Estimated by a model fitted to DFT

Calculations on R-3m LiRhO2 (0001) covered by P-31m SrSb2O6 (11-20) with ML-predicted r2SCAN+rVV10 yield a work per unit area to separate the interface into two free surfaces of 1.09 J/m².